These calculated values have been blurred a little, so none is exact

We ran approximate hybrid DFT (HSE06) on a substitutional gallium impurity at the zirconium site next to the fluorine interstitial in baddeleyite (ZrO2) (remark: F_i can rearrange into a lower defect) and found that its pair binding energy (positive means attraction) for Fermi level at the conduction band minimum is 0.46 eV.
When a substitutional gallium impurity at the silicon site next to a substitutional oxygen impurity at the carbon site in 4H-SiC in P6_3mc, no. 186 is calculated with approximate hybrid DFT (HSE06), the pair binding energy (positive means attraction) for (Ga_Si–O_C)⁺ from Ga_Si⁻ + O_C²⁺ is 1.88 eV.
We ran approximate hybrid DFT (HSE06) on a substitutional silicon impurity at the hafnium site next to a missing hafnium atom in ferroelectric orthorhombic HfO2 (remark: the host may rearrange around Si_Hf–v_Hf(0); v_Hf(0) can rearrange into a lower defect; the host may rearrange around v_Hf(0); v_Hf can rearrange into a lower defect) and found that its pair binding energy (positive means attraction) for neutral pair from neutral constituents is 1.29 eV.
When a substitutional fluorine impurity at the oxygen site next to a missing indium atom in bixbyite In2O3 is calculated with approximate hybrid DFT (HSE06), the pair binding energy (positive means attraction) for Fermi level at the conduction band minimum is 2.01 eV.
When a substitutional germanium impurity at the gallium site next to an oxygen interstitial in β-Ga2O3 is calculated with approximate hybrid DFT (HSE06), the pair binding energy (positive means attraction) for (Ge_Ga–O_i)²⁺ from Ge_Ga⁺ + O_i⁺ is -0.13 eV.
We ran approximate hybrid DFT (HSE06) on a substitutional nitrogen impurity at the phosphorus site next to a substitutional silicon impurity at the gallium site in zinc-blende GaP and found that its pair binding energy (positive means attraction) for (N_P–Si_Ga)⁺ from N_P⁰ + Si_Ga⁺ is -0.07 eV.
We ran approximate hybrid DFT (HSE06) on a substitutional germanium impurity at the silicon site next to a substitutional sulfur impurity at the oxygen site in α-quartz SiO2 in P3_221, no. 154 and found that its pair binding energy (positive means attraction) for (Ge_Si–S_O)⁻ from Ge_Si⁻ + S_O⁰ is 1.32 eV.
When a substitutional carbon impurity at the nitrogen site next to a substitutional hafnium impurity at the aluminum site in wurtzite AlN in P6_3mc, no. 186 is calculated with approximate hybrid DFT (HSE06), the pair binding energy (positive means attraction) for Fermi level in the middle of the gap is 1.01 eV.
We ran approximate hybrid DFT (HSE06) on phosphorus on a lattice site next to the oxygen interstitial in Si-I and found that its pair binding energy (positive means attraction) for (P_Si–O_i)⁺ from P_Si⁺ + O_i⁰ is 0.34 eV.
When aluminum on a lattice site next to phosphorus on a lattice site in cubic diamond (C) is calculated with approximate hybrid DFT (HSE06), the pair binding energy (positive means attraction) for Fermi level in the middle of the gap is -0.89 eV.
When a substitutional silicon impurity at the aluminum site next to a missing oxygen atom in theta-Al2O3 in C2/m, no. 12 is calculated with approximate hybrid DFT (HSE06), the pair binding energy (positive means attraction) for (Si_Al–v_O)⁺ from Si_Al⁺ + v_O⁰ is 0.32 eV.
When a substitutional beryllium impurity at the gallium site next to a missing gallium atom in zinc-blende GaAs is calculated with approximate hybrid DFT (HSE06) (remark: Be_Ga–v_Ga can rearrange into a lower defect; v_Ga can rearrange into a lower defect), the pair binding energy (positive means attraction) for (Be_Ga–v_Ga)²⁻ from Be_Ga⁻ + v_Ga⁻ is -0.04 eV.
We ran approximate hybrid DFT (HSE06) on a substitutional aluminum impurity at the hafnium site next to a substitutional tungsten impurity at the hafnium site in ordered Hf0.5Zr0.5O2 in Pc, no. 7 (an ordered alloy) and found that its pair binding energy (positive means attraction) for (Al_Hf–W_Hf)²⁻ from Al_Hf⁻ + W_Hf⁻ is -0.34 eV.
We ran approximate hybrid DFT (HSE06) on a substitutional beryllium impurity at the gallium site next to a substitutional cadmium impurity at the gallium site in hexagonal GaN and found that its pair binding energy (positive means attraction) for (Be_Ga–Cd_Ga)⁻ from Be_Ga⁻ + Cd_Ga⁰ is 0.6 eV.
When N on O's site next to a vacancy of O in HfSiO4 in I41/amd is calculated with approximate hybrid DFT (HSE06), the pair binding energy (positive means attraction) for (N_O–v_O)⁺ from N_O⁻ + v_O²⁺ is 1.09 eV.